ML estimates (not calculations).

## amorphous Ge21Se73S6
ML-r2SCAN+rVV10 results
remark: a learned potential made the glass
per-atom formation energy: -0.10 eV atom⁻¹

## amorphous 49.2HfO2·35.9TiO2·12.3SiO2·2.6Al2O3
ML-r2SCAN+rVV10 results
remark: a learned potential made the glass
per-atom formation energy: -3.45 eV atom⁻¹

## amorphous As50Ga33Si17 oxide
ML-r2SCAN+rVV10 results
remark: a learned potential made the glass
per-atom formation energy: -1.95 eV atom⁻¹

## amorphous Se61Zn39 oxide
ML-r2SCAN+rVV10 results
remark: a learned potential made the glass
per-atom formation energy: -1.29 eV atom⁻¹

## amorphous V49Ti36Hf11Si4 oxide
ML-r2SCAN+rVV10 results
remark: a learned potential made the glass
per-atom formation energy: -3.03 eV atom⁻¹

## amorphous La33Hf24Zr24Ti19 oxide
ML-r2SCAN+rVV10 results
remark: a learned potential made the glass
per-atom formation energy: -3.68 eV atom⁻¹

## amorphous Ta38Y36Hf26 oxide
ML-r2SCAN+rVV10 results
remark: a learned potential made the glass
per-atom formation energy: -3.53 eV atom⁻¹

## amorphous Co54Nb27B19
ML-r2SCAN meta-GGA results
remark: a learned potential made the glass
per-atom formation energy: -0.06 eV atom⁻¹

## amorphous Zn78Sn18W4 oxide
ML-r2SCAN+rVV10 results
remark: a learned potential made the glass
per-atom formation energy: -1.66 eV atom⁻¹

## amorphous 94.7TeO2·5.3Bi2O3
ML-r2SCAN+rVV10 results
remark: a learned potential made the glass
per-atom formation energy: -1.12 eV atom⁻¹

## amorphous Zr46Al42H12 (mass density 2.384 g cm⁻³)
ML-r2SCAN+rVV10 results
remark: a learned potential made the glass
per-atom formation energy: -0.18 eV atom⁻¹

## amorphous W30Ta45B17Zr8
ML-r2SCAN meta-GGA results
remark: a learned potential made the glass
per-atom formation energy: 0.06 eV atom⁻¹

## amorphous Ge5As20Te52Se23
ML-r2SCAN+rVV10 results
remark: a learned potential made the glass
per-atom formation energy: 0.05 eV atom⁻¹

## amorphous Zr53W27B20
ML-r2SCAN meta-GGA results
remark: a learned potential made the glass
per-atom formation energy: 0.01 eV atom⁻¹

## amorphous Cu61Al28Ti11 oxide
ML-r2SCAN+rVV10 results
remark: a learned potential made the glass
per-atom formation energy: -2.11 eV atom⁻¹

## amorphous 68.5HfO2·12.4Nb2O5·15.7ZrO2·3.4SiO2
ML-r2SCAN+rVV10 results
remark: a learned potential made the glass
per-atom formation energy: -3.49 eV atom⁻¹

## amorphous 51HfO2·22.9In2O3·18.3SnO2·7.8Al2O3
ML-r2SCAN+rVV10 results
remark: a learned potential made the glass
per-atom formation energy: -2.73 eV atom⁻¹

## amorphous 70.9Al2O3·22.2TeO2·6.8GeO2
ML-r2SCAN+rVV10 results
remark: a learned potential made the glass
per-atom formation energy: -2.85 eV atom⁻¹

## amorphous 65.6SnO2·16.1ZnO·7.5Ga2O3·10.8MgO
ML-r2SCAN+rVV10 results
remark: a learned potential made the glass
per-atom formation energy: -1.85 eV atom⁻¹

## amorphous Fe80Co13B7
ML-r2SCAN meta-GGA results
remark: a learned potential made the glass
per-atom formation energy: 0.09 eV atom⁻¹

## amorphous Al35Ge40Se25
ML-r2SCAN+rVV10 results
remark: a learned potential made the glass
per-atom formation energy: -0.35 eV atom⁻¹

## amorphous 37.9Y2O3·62.1ZrO2
ML-r2SCAN+rVV10 results
remark: a learned potential made the glass
per-atom formation energy: -3.77 eV atom⁻¹

## amorphous 87ZnO·9ZrO2·4GeO2
ML-r2SCAN+rVV10 results
remark: a learned potential made the glass
per-atom formation energy: -1.81 eV atom⁻¹

## amorphous Mg0.72Sc0.28O0.456N0.456
ML-r2SCAN+rVV10 results
remark: a learned potential made the glass
per-atom formation energy: -2.01 eV atom⁻¹

## amorphous La48Ba41Si11 oxide
ML-r2SCAN+rVV10 results
remark: a learned potential made the glass
per-atom formation energy: -3.36 eV atom⁻¹

## amorphous Si7B5C88 (mass density 3.057 g cm⁻³)
ML-r2SCAN+rVV10 results
remark: a learned potential made the glass
per-atom formation energy: 0.57 eV atom⁻¹

## amorphous 89HfO2·11GeO2
ML-r2SCAN+rVV10 results
remark: a learned potential made the glass
per-atom formation energy: -3.51 eV atom⁻¹

## amorphous Ge5Te86Se9
ML-r2SCAN+rVV10 results
remark: a learned potential made the glass
per-atom formation energy: 0.11 eV atom⁻¹

## amorphous Ge43P31Te26
ML-r2SCAN+rVV10 results
remark: a learned potential made the glass
per-atom formation energy: 0.12 eV atom⁻¹

## amorphous 62.8SiO2·28.2Al2O3·9ZrO2
ML-r2SCAN+rVV10 results
remark: a learned potential made the glass
per-atom formation energy: -3.08 eV atom⁻¹

## amorphous C81H19 at 2.315 g/cm³
ML-r2SCAN+rVV10 results
remark: a learned potential made the glass
per-atom formation energy: 0.41 eV atom⁻¹

## amorphous Mg0.76B0.11Sr0.07Hf0.06O0.323N0.528
ML-r2SCAN+rVV10 results
remark: a learned potential made the glass
per-atom formation energy: -1.69 eV atom⁻¹